Estimates from a network trained on simulations for known or invented materials (not simulated directly):

compound  symmetry  theory  result
F8RaSrZn2  I-4  ML-r2SCAN  highest LO phonon frequency at Γ 504 1/cm
MnVZnCu3BiSb2  P3m1  ML-r²SCAN+rVV10  largest atomic magnetic moment 4.0 μ_B
O8Te2Ti  Pmn21  ML-r2SCAN  reflectance R (hν < Eg) 0.131
Cl8HfZr  I-4m2  ML-r²SCAN+rVV10 shifted to the HSE06 gap  optical constant n at 589 nm 1.95
ScFe2Ir4Ga  Pmmm  ML-r2SCAN  transport spin polarization Pt 39 %
GeS2Ta  P63/mmc  ML-r2SCAN  imaginary part of the dielectric function at 633 nm 10.4
Cu2InO4Sc  P-3m1  ML-r²SCAN shifted to the HSE06 gap  long-wavelength Δn 0.162
IrNi2Pd  P-3m1  ML-r2SCAN  absorptive part of the interband relative permittivity at 1 eV 67